Machine-learning estimates, not calculations

[estimated HSE06] polar orthorhombic HfO2, Ti on Hf's site next to interstitial Cu (remark: shallow levels aren't counted): location of ε(-2/-3) above the valence band edge = 5.39 eV
[ML-predicted HSE06] alpha-Al2O3 (space group R-3c), substitutional F on the O site and one Ca atom in place of a host Al atom on neighbouring sites (remark: shallow levels aren't counted): +2/+1 level, VBM-referenced = 0.27 eV